# A fitted model's guesses for possibly hypothetical materials

When the (121) surface of AlBSi [Ima2] is calculated with ML-r2SCAN, the surface energy is 1.3 J m-2.

When the (201) surface of K2Ca7Si8C3O30 [P4/m] is calculated with ML-r2SCAN, the surface energy is 0.9 J m-2.